Surrogate-model predictions

Q: What does estimated DFT-r2SCAN give for Ru diffusing interstitially in zinc selenide (ZnSe) [F-43m] (zinc-blende, q = 0)?
A: The migration barrier is 0.88 eV.

Q: What does ML-DFT-HSE06 give for N diffusing interstitially in hafnium oxide (HfO2) [Pca2_1] (polar orthorhombic, q = +3)?
A: The migration barrier is 0.96 eV.

Q: What does ML-DFT-r2SCAN give for Zn diffusing interstitially in Si3N4 [P6_3/m] (β-phase, q = +2)?
A: The migration barrier is 0.07 eV.

Q: What does ML-DFT-r2SCAN give for Pd migration by the interstitial mechanism in ZrSiO4 [I41/amd] (zircon-type, charge 0)?
A: The migration barrier is 0.12 eV.

Q: What does ML-predicted DFT-HSE06 give for C-vacancy-assisted migration of C-site Mo in C [Fd-3m] (diamond-cubic, q = 0)?
A: The migration barrier is 8.81 eV.

Q: What does estimated DFT-r2SCAN give for Sn migration by the interstitial mechanism in Al2O3 [R-3c] (corundum, charge +2)?
A: The migration barrier is 2.47 eV.

Q: What does ML-DFT-r2SCAN give for C diffusing interstitially in zirconium oxide (ZrO2) [P4_2/nmc] (tetragonal, q = -2)?
A: The migration barrier is 1.48 eV.

Task: estimate the ML-DFT-r2SCAN result for Sb migration by the interstitial mechanism in ZnS [F-43m] (zinc-blende, charge 0).
Answer: migration barrier 0.64 eV

Q: What does ML-estimated DFT-r2SCAN give for Fe diffusing interstitially in indium oxide (In2O3) [Ia-3] (bixbyite, q = +1)?
A: The migration barrier is 0.67 eV.

Task: estimate the surrogate DFT-r2SCAN result for Al diffusing interstitially in zinc telluride (ZnTe) [F-43m] (zinc-blende, q = +3).
Answer: migration barrier 0.91 eV

Task: estimate the estimated DFT-r2SCAN result for Ga migration by the interstitial mechanism in Y3Al5O12 [Ia-3d] (garnet, charge +3).
Answer: migration barrier 0.89 eV

Q: What does surrogate DFT-HSE06 give for Pt migration by the interstitial mechanism in TiO2 [I41/amd] (anatase, charge +4)?
A: The migration barrier is 1.91 eV.

Task: estimate the estimated DFT-r2SCAN result for W diffusing interstitially in gallium oxide (Ga2O3) [C2/m] (β-phase, q = +3).
Answer: migration barrier 1.59 eV

Q: What does estimated DFT-HSE06 give for In diffusing interstitially in tin oxide (SnO2) [P4_2/mnm] (rutile, q = +1)?
A: The migration barrier is 0.57 eV.

Q: What does ML-estimated DFT-r2SCAN give for Ta-vacancy-assisted migration of Ta-site Cr in tantalum carbide (TaC) [Fm-3m] (rock-salt)?
A: The migration barrier is 4.81 eV.

Q: What does ML-predicted DFT-r2SCAN give for Pt-vacancy-assisted migration of Pt-site Zr in Pt [Fm-3m] (fcc)?
A: The migration barrier is 1.5 eV.